Calculated results with some random noise added

{"compound": "wurtzite GaN", "system": "germanium at a gallium site paired with substitutional indium on the gallium sublattice", "method": "approximate HSE06", "binding energy (positive if they attract) (Fermi level at the valence band's top) [eV]": -0.13}